# Output of a DFT surrogate for possibly hypothetical materials (not first-principles results)

[ML-r2SCAN meta-GGA] Ca3Au2Ge [Cmmm, No. 65]: ω_p = 4.85 eV